Estimates, from a fitted model

For each compound: ML-estimated E_g [eV]; ML-estimated formation enthalpy per atom [eV/at.]; ML-estimated elastic modulus [GPa]; ML-estimated shear modulus [GPa]; ML-estimated room-temperature thermal conductivity [W/(m K)]
K2In3NaSe6 [C2/c] 2.44 -1.01 30.9 12 1.12
Co0.94Ni0.06Ta2O6 3.26 -2.71 231 90 3.51
Li2SiCrO6 2.44 -2.34 90 36 3.70
Li0.15Ag0.85AlSe2 2.64 -0.80 47.3 17 0.64
Rh1.92In0.08S3 0.73 -0.55 159 64 6.7
AgGeIrSe4 0.89 -0.36 63 24 0.91
Sn0.99Ga0.01Se2 1.16 -0.42 45.8 18 5.1
CsEu0.03Gd0.97O2 4.37 -2.91 90 35 1.80
HoAg2CuS3 1.67 -0.95 63 24 0.53
CaCe2O4 [I-43d, No. 220] 3.04 -3.67 146 56 2.33
LaSeAs [I4_1md, No. 109] 0.74 -1.70 97 39 1.70
Cd3As4O9 3.45 -1.39 59 23 1.63
PrCuTeO [P4/nmm, No. 129] 2.30 -1.97 78 31 2.18
SrZrB2O6 5.84 -3.23 131 51 4.86
YH6S3F3 4.60 -1.37 23.2 9 1.71
Mn0.7Co0.3O 3.13 -1.80 144 56 5.01